Task: estimate the ML-DFT (r2SCAN) result for neutral V_Ca in Ca2Ga7O18 [#2] (Ca-rich).
Answer: energy of formation 9.5 eV

Task: estimate the ML-r2SCAN+rVV10 result for a neutral K vacancy in K4HfTe4 [P-43m] (K-rich).
Answer: energy of formation 3.1 eV